Surrogate-model predictions

C on P's site next to Ga on P's site in zinc-blende InP (F-43m) was studied in ML-estimated HSE06 (remark: shallow levels aren't counted), where its transition level below conduction band (-1/-2) equals 0.19 eV.